Calculated results with some random noise added

approximate HSE06 gives the Hf_Si-Mg_Si complex in alpha-quartz silica a binding energy of the complex (Fermi level at the conduction band minimum, positive = bound) of 0.33 eV.
approximate HSE06 gives the C_O-Cu_i complex in monoclinic hafnia (remark: a level of C_O–Cu_i may be missing) a binding energy of the complex ((C_O-Cu_i)′ formed from C_O′′ + Cu_i•, positive = bound) of 2.06 eV.
approximate HSE06 gives the Ga_Al-La_Al complex in alpha-aluminum oxide a binding energy of the complex (Fermi level at the valence band maximum, positive = bound) of 0.33 eV.